formula, symmetry, functional, localized surface plasmon resonance quality factor −ε1/ε2 at 633 nm
BaSrCa2Pd, P4/mmm, ML-r²SCAN, 0.72
Pd3Ga2, I4/mmm, ML-r²SCAN, 1.04
MgCu2Sb, P3, ML-r²SCAN, 0.05
YNi4Zn, Cmmm, ML-r²SCAN, 0.41